Machine-learning estimates, not calculations

Crystal	Case	Method	Result
m-ZrO2	single Ta atom replacing Zr adjacent to Lu occupying one Zr site	ML-predicted HSE06	neutral binding energy 4.32 eV
zinc-blende GaAs	Ga on As's site next to Nb on Ga's site	ML-predicted HSE06	binding energy when E_F lies at the valence band's top 0.61 eV
wurtzite BeO	N substituting for O in the first coordination shell of an extra C atom between lattice sites	ML-HSE06	neutral complex dissociation energy 4.03 eV
zinc-blende AlAs	one F atom in an interstitial position adjacent to substitutional N on the As site	ML-estimated HSE06	association energy for N_As(0) + F_i(-1) → N_As–F_i(-1) 0.31 eV